Input parameters for Zn0.75Mn0.25As: ML-estimated fundamental gap = 1.44 eV